ML estimates:

SrGaGeN<sub>3</sub> (P2<sub>1</sub>, no. 4), Ga-on-Ge antisite (Ga<sub>Ge</sub>); ML-r²SCAN with HSE06 band edges (remark: further charges may be stable); ε(0/1-) − E<sub>v</sub>: 0.68 eV